Estimated by a model fitted to DFT

SrTl(111) deposited on TiSb₂(110) was studied in ML-r2SCAN+rVV10, where its work of separation W_sep equals 1.72 J/m2.
Ni₂Si(101) deposited on hexagonal Si₃N₄(10-10) was studied in ML-r2SCAN+rVV10 (remark: this method failed a lab check: work of separation), where its work of separation W_sep equals 2.76 J/m2.